| Compound | Symmetry | Theory | Highest polar longitudinal optical phonon frequency [1/cm] |
|---|---|---|---|
| Al1 O4 Te1 | P2<sub>1</sub>/c, No. 14 | ML-r2SCAN+U and HSE06 | 844 |